rhombohedral Pr₇Mo₇O₃₀ [R3̄] | ML-r²SCAN+U shifted to the HSE06 gap | refractive index at 589 nm (across c): 2.4
rhombohedral AgZnTeI [R3m] | ML-r²SCAN+rVV10 shifted to the HSE06 gap | refractive index at 589 nm (across c): 2.7
Cs2Sc3Po2I7Cl6 [P4nc] | ML-r²SCAN shifted to the HSE06 gap + SOC | refractive index at 589 nm (across c): 2.5
Mn2ZnBaTe4 [I-4] | ML-r²SCAN+rVV10 shifted to the HSE06 gap | refractive index at 589 nm (across c): 2.9
rhombohedral RaAl₂GeO₆ [R3̄] | ML-r²SCAN shifted to the HSE06 gap | refractive index at 589 nm (across c): 1.7
trigonal InCrMoO₆ [P3̄1c] | ML-r²SCAN+U shifted to the HSE06 gap | refractive index at 589 nm (across c): 2.6
trigonal K₃LiBe₂Br₈ [P3̄m1] | ML-r²SCAN shifted to the HSE06 gap | refractive index at 589 nm (across c): 1.8
trigonal BaInBi [P3m1] | ML-r²SCAN+rVV10 shifted to the HSE06 gap | refractive index at 589 nm (across c): 3.9
Na2PdC2 [P-3m1] | ML-r²SCAN shifted to the HSE06 gap + SOC | refractive index at 589 nm (across c): 2.4
rhombohedral thallous hexafluorophosphate [R3̄] | ML-r²SCAN shifted to the HSE06 gap | refractive index at 589 nm (across c): 1.6
tetragonal Cs₂Al₄Sb₃Te₂I [P4̄m2] | ML-r²SCAN+rVV10 shifted to the HSE06 gap | refractive index at 589 nm (across c): 3.1
tetragonal Rb₂KHfOF₅ [I4mm] | ML-r²SCAN shifted to the HSE06 gap | refractive index at 589 nm (across c): 1.5